Predictions of a model fitted to DFT for materials that may not exist:

We ran ML-DFT (r2SCAN) on RuMg2NaH7 [P63/mmc, #194] and found that its electron band mass is 0.78 m_0. We ran ML-BEEF-vdW, on RPBE's structures on Sc3Zr3Ge2C3(152) surface [Imm2, #44] and found that its ΔE_CO* (BEEF-vdW) is -2.15 eV.